Surrogate-model predictions

At the surrogate r2SCAN+rVV10 level, tetragonal Ti$_5$Te$_4$ (110) covered by orthorhombic ScSi (010) shows a work of interfacial separation of 1.3 J m-2. According to surrogate r2SCAN+rVV10, the B$_2$O$_3$ (01−11) (trigonal boria type)/Os (0001) interface (remark: this method failed a lab check: a work of adhesion's change between two substrates) has a work of separation (WoS) of 0.5 J m-2. At the surrogate r2SCAN+rVV10 level, trigonal Sb$_2$Te (0001) covered by CsCl-type HoHg (111) shows a work of interfacial separation of 2.4 J m-2. According to surrogate r2SCAN+rVV10, cubic CsH (100) covered by orthorhombic Na$_2$PtO$_2$ (010) has a work of interfacial separation of 0.5 J m-2. At the surrogate r2SCAN+rVV10 level, trigonal Pr$_2$O$_2$Se (01-11) covered by cubic Li$_3$Sb (110) shows a work of interfacial separation of 0.7 J m-2. According to surrogate r2SCAN+rVV10, P6/mmm VB2(10-11) on P4/mmm CuAu(101) has a work of interfacial separation of 2.5 J m-2. At the surrogate r2SCAN+rVV10 level, tetragonal CuInSe$_2$ (110) covered by tetragonal YSi$_2$ (001) (remark: this method failed a lab check: work of separation) shows a work of interfacial separation of 0.8 J m-2.